# Learned estimates of DFT results for real and hypothetical materials (not simulated directly)

When Te_{Y} in YScSe3 (C2/m, no. 12) is calculated with ML-HSE (remark: further charges may be stable), the (+1/0) donor level above the valence band is 0.90 eV.